Estimated by a model fitted to DFT

Within surrogate HSE06, N on O moving with a neighbouring V_O with charge -1 in HfO2 in P21/c (monoclinic) is found to have a kinetic barrier to long-range diffusion of 3.19 eV.